Surrogate-model predictions

At the ML-estimated HSE06 level, arsenic at a nitrogen site next to titanium on the aluminum site in wurtzite AlN shows a binding energy, neutral complex from neutral partners of 0.49 eV.